The following values are all machine-learning estimates of the named functional's results, rather than calculations or measurements. Some random noise has been added.

Note that the ML-estimated HSE06 hybrid DFT Eb (> 0 is attractive) for neutral defects for Zr on B's site next to interstitial Au in BN (F-43m) is 4.3 eV.
The ML-estimated HSE06 hybrid DFT value of the association energy (neutral pair from neutral constituents, positive = bound) for a Ga-site vacancy complexed with Se substituting for As in CuAu-I ordered GaInAs2 (ordered alloy structure) is about 1.6 eV.
For a defect pair in 1L WS$_{2}$ with a single Al atom replacing W next to an extra Co atom on the monolayer, the pair binding strength (energy by which the neutral pair lies below its separate neutral constituents) expected from ML-estimated HSE06 hybrid DFT is 3.1 eV.
The ML-estimated HSE06 hybrid DFT prediction for the Eb (neutral pair from neutral constituents, positive means attraction) of O on P's site next to interstitial Cr in zinc-blende GaP (F-43m) is 1.0 eV.
